# Predictions of a model fitted to DFT for known or invented materials

Compound	Space group	System	Theory	Remark	Result
half-Heusler YNiSb(110) covered by cubic cobalt aluminate (110)	-	-	ML-r2SCAN+rVV10 with HSE06 band edges	-	hole barrier from CoAl₂O₄ into YNiSb -2.66 eV
Hf₄AuC₂Bi (101̄0)	P6̄m2, hexagonal	-	an ML model of the study of adsorption in HSE06+D4 (starting from r2SCAN's structures)	-	ΔE_H* (HSE06+D4) -0.87 eV
tetragonal zirconium trialuminide (001) with a cubic barium telluride (100) overlayer	-	-	ML-r2SCAN+rVV10	this method failed a lab check	work of separation W_sep 0.92 J m⁻²
GaSn2O3(BO3)	P-1	(100) surface, from the bulk band edges	ML-r2SCAN+rVV10	-	ionization potential 5.99 eV
non-crystalline (SnO₂)₀.₆(ZnO)₀.₂₇(WO₃)₀.₁₃	-	-	ML-r2SCAN with HSE06's shift	a learned potential made the glass; this method failed a lab check	predicted Tauc gap 3.01 eV
Al₆Sr₅O₁₄	Cmc2₁, orthorhombic	-	ML-r2SCAN meta-GGA	-	mh* 14.1 m_e
Mo₃Ga₃Zr₂C₆ (0001)	P3̄m1, trigonal	-	ML-r2SCAN meta-GGA	-	surface formation energy 0.71 J m⁻²
disilicon dinitride oxide (010) covered by molybdenum(110)	-	-	ML-r2SCAN+rVV10 with HSE06 band edges	-	Ec − EF at the interface 3.84 eV